Machine-learning estimates, not calculations

compound; space group; system; functional; remark; result
cubic CoSi2; Fm-3m, cubic; migration of the Ta_{Si}–V_{Si} pair, fluorite-type; estimated r2SCAN; -; migration barrier 2.06 eV
cubic Y2O3; Ia-3, cubic; Se_{O}–V_{Y} pair; ML-HSE06; shallow levels aren't counted; transition level above valence band (+2/+1) 1.37 eV